Predictions of a model fitted to DFT

Calculations on the (100) surface of Ag2CdGeO4 (space group Pna21) with ML-r²SCAN yield an IP of 5.88 eV.

Calculations on the (11-23) surface of SnOClH (space group R3m) with ML-r2SCAN+rVV10 yield an IP of 5.92 eV.

With ML-r2SCAN+rVV10, we obtain for the Sb4O7 (110) surface (space group P-1, no. 2) an IP of 5.63 eV.

Calculations on the Ti2GeO6 (221) surface (space group P4_2/mnm, no. 136) with ML-r²SCAN yield an IP of 7.76 eV.

With ML-r²SCAN, we obtain for the K3Bi2P3O12 (001) surface (space group C2/c, no. 15) an IP of 5.76 eV.

With ML-r2SCAN+rVV10, we obtain for the ZnGa2TiAs4 (102) surface (space group I-42m, no. 121) an IP of 5.17 eV.

Calculations on the Y2ScAlO6 (001) surface (space group P2_1/c, no. 14) with ML-r²SCAN yield an IP of 5.71 eV.

With ML-r²SCAN, we obtain for the (0001) surface of ZrAs2O6I2 (space group P-3m1) an IP of 6.52 eV.

Calculations on the BiGaO3 (11-20) surface (space group R-3c, no. 167) with ML-r²SCAN yield an IP of 6.10 eV.

With ML-r²SCAN, we obtain for the (011) surface of Zn2Be3Te5 (space group C2) an IP of 5.54 eV.

With ML-r2SCAN+rVV10, we obtain for the Fr2YbAgBr6 (111) surface (space group Fm-3m, no. 225) an IP of 6.00 eV.

Calculations on the Rb4KVWO4F8 (110) surface (space group Pmm2, no. 25) with ML-r²SCAN yield an IP of 5.60 eV.

Calculations on the (10-10) surface of Cs3AuO (space group P63/mmc) with ML-r²SCAN yield an IP of 3.05 eV.

Calculations on the KCdAs (001) surface (space group Pbca, no. 61) with ML-r²SCAN yield an IP of 2.14 eV.

With ML-r²SCAN, we obtain for the Li2ZrSe3 (10-1) surface (space group C2/m, no. 12) an IP of 5.61 eV.

Calculations on the sodium orthotantalate (010) surface (space group C2/c, no. 15) with ML-r²SCAN yield an IP of 4.86 eV.

With ML-r2SCAN+rVV10, we obtain for the (001) surface of ZrSn2Se4 (space group Pbam) an IP of 5.22 eV.

With ML-r²SCAN, we obtain for the Cs2MgS2 (010) surface (space group Ibam, no. 72) an IP of 3.35 eV.

With ML-r2SCAN+rVV10, we obtain for the Y6Zn3O2N2Se6F2 (010) surface (space group P-1, no. 2) an IP of 5.53 eV.

With ML-r²SCAN, we obtain for the Rb2Ca2TeO6 (0001) surface (space group P-3m1, no. 164) an IP of 2.43 eV.

Calculations on the Nd2PoS2 (01-11) surface (space group P-3m1, no. 164) with ML-r²SCAN (remark: 4f levels left out) yield an IP of 5.03 eV.

Calculations on the (111) surface of sodium hexachloroplumbate(IV) (space group Fm-3m, no. 225) with ML-r2SCAN+U+rVV10 yield an IP of 8.07 eV.

Calculations on the (11-20) surface of Mn3TeO6 (space group R-3) with ML-r2SCAN+U+rVV10 yield an IP of 4.97 eV.

Calculations on the Ca2Mn(VO4)2 (011) surface (space group P2_1/c, no. 14) with ML-r2SCAN+U yield an IP of 5.32 eV.

Calculations on the Sr2Mg2As2O (001) surface (space group I4/mmm, no. 139) with ML-r²SCAN yield an IP of 2.74 eV.

Calculations on the Sr3P2H4 (01-15) surface (space group R-3m, no. 166) with ML-r²SCAN yield an IP of 3.53 eV.

Calculations on the (102) surface of TlGa3P4 (space group I-42m) with ML-r²SCAN yield an IP of 5.41 eV.

With ML-r²SCAN, we obtain for the Ho12GeO20 (111) surface (space group I23, no. 197) (remark: 4f levels left out) an IP of 5.94 eV.

With ML-r²SCAN, we obtain for the NiHgZn2S4 (102) surface (space group I-42m, no. 121) an IP of 5.74 eV.

Calculations on the Cs2LiNbSe4 (001) surface (space group Fddd, no. 70) with ML-r2SCAN+rVV10 yield an IP of 4.90 eV.

Calculations on the RbSeH (001) surface (space group P2_1/m, no. 11) with ML-r²SCAN yield an IP of 4.56 eV.

With ML-r²SCAN, we obtain for the LiYVO4 (041) surface (space group Cmcm, no. 63) an IP of 3.40 eV.